# Values estimated by a neural network for materials that may not exist (not calculations)

According to ML-r2SCAN+rVV10, LiPbCl3 (Cmcm) has an effective mass of a hole (m*h) of 1.49 m_0. At the ML-r2SCAN+rVV10 level, CuGaAl2S5 (C2) shows an effective mass of a hole (m*h) of 1.85 m_0.